# Predictions of a model fitted to DFT for known or invented materials (not simulated directly)

* calcium hafnate (Pm-3m), (210) facet, from the bulk band edges: ML-HSE06 hybrid DFT ionization potential 5.80 eV